Approximate values from a learned model for known or invented materials (not first-principles results)

We ran ML-r²SCAN and r²SCAN+rVV10 on Cl2ZnAsP (space group Pmmn, #59) and found that its static relative permittivity is 8.4.